At the ML-r²SCAN level, SrSn2O3 (space group Pnma) shows an E_f of -2.0 eV atom⁻¹. According to ML-HSE, nitrogen substituting for tellurium in Ag2GeTe2S (space group Cmc21) (remark: further charges may be stable) has a (-1/0) defect level above the top of the valence band of 0.1 eV. According to ML-r2SCAN and HSE06, Ga3SbO4(OH)2·3H2O (space group C2/c) has a static k value of 8. At the ML-r²SCAN level, AlP(110) covered by TiGa3 shows a γ_int of 1.2 J m-2. At the ML-r2SCAN with HSE06 band edges level, Ni on Al's site in YAl7N8 (space group Cm) (in the growth that favours it most) (remark: further charges may be stable) shows a formation energy (EF = Eg/2) of 2.6 eV. At the ML-PBEsol + SOC level, Th5CB3 (space group P63/mcm) shows a resistivity ρ at 300 K of 128 μΩ·cm. According to ML-r2SCAN with HSE06 band edges, Zr5Ge3 on AlN(000-1) (remark: this method failed a lab check) has an n-SBH of 2.6 eV. At the ML-r2SCAN+rVV10 with HSE06 band edges level, a cubic Ir(110) contact on tetragonal CdZnTe2(112) [zincblende (110)] (remark: this method failed a lab check) shows an n-SBH of 0.6 eV. At the ML-r2SCAN+rVV10 on a learned potential's paths level, interstitial sulfur diffusion in Ce3BeCrS7 (space group P63) (path: the easiest) shows a migration barrier of 0.5 eV. According to ML-r²SCAN, the (001) face of Sr3La2V6Ge3O28 (space group Cmcm) has a surface energy σ of 0.7 J m-2. At the ML-r2SCAN+rVV10 level, Al2CS (space group Pna21) shows an effective mass of a hole (m*h) of 1.3 m_e. According to ML-r2SCAN+rVV10, Y6BiAs2Cs3 (space group C2/m) has an estimated band-gap energy of 0.0 eV. At the ML-r2SCAN+rVV10 with HSE06 band edges level, a cubic Pt(111) contact on cubic BaO(100) (remark: this method failed a lab check) shows an n-SBH of 1.6 eV. According to ML-r²SCAN, the (010) face of Ga2SiO4F2 (space group Pnma) has a VBM depth below vacuum of 9.2 eV. At the ML-r²SCAN level, manganese dissolved at low concentration in fcc Rh shows an E_sol relative to the pure solute element of -0.8 eV. According to ML-r²SCAN, ScGa(VO4)2 (space group I-4m2) has a static k value of 20. According to ML-r2SCAN with HSE06 band edges, Si(110) covered by V3B2, with segregated W (remark: this method failed a lab check) has an n-SBH of 0.5 eV. According to ML-r2SCAN+rVV10 with HSE06 band edges, chlorine substituting for sulfur in HgS (space group F-43m) (in the growth that favours it most) (remark: further charges may be stable) has a formation energy (EF = Eg/2) of -0.3 eV. According to ML-r²SCAN, Ca6Au5P (space group Immm) has an E_f of -0.9 eV atom⁻¹. According to ML-r²SCAN, the (0001) face of Sc9Hf10N20 (space group P-3m1) has an E_vac − EF of 6.3 eV. At the ML-r²SCAN level, NaGaSe2 (space group Pna21) shows a static k value of 8. At the ML-r²SCAN level, the (10-10) face of MAX-phase V2GaN shows an E_vac − EF of 3.9 eV. According to ML-DD-RSH-CAM with spin-orbit coupling, Sr2Ca3H10 (space group R-3m) has an estimated band-gap energy of 3.9 eV. According to ML-GGA-PBEsol, SrY6Al9ZnAg3 (space group P4mm) has a bulk modulus K of 70 GPa.